Q: What does ML-r2SCAN meta-GGA give for orthorhombic Sr-Fe-Cu-Ga compound Sr2FeCuGa4 [#38]?
A: The interband contribution to ε2 at 0.75 eV is 42.6.

Task: estimate the ML-r2SCAN shifted to the HSE06 gap result for CsNaCdH4 [Cmcm].
Answer: coefficient of direct absorption for 589 nm light 0.0 per μm